Machine-learning estimates for known or invented materials (not first-principles results)

- GdPdTaO6 (P-31c): ML-r2SCAN meta-GGA mean-field critical temperature 2.39 K
- BaGeRuO6 (P-31c): ML-r2SCAN meta-GGA θ_CW 32 K
- TlPrW2O8 (P4/nnc), at 300 K: ML-r2SCAN meta-GGA phonon thermal conductivity for a grain size of 100 nm 1.11 W/(m·K)
- YZr2FeNi2 (P-3m1): ML-r2SCAN meta-GGA N(E_F) 0.708 per eV per atom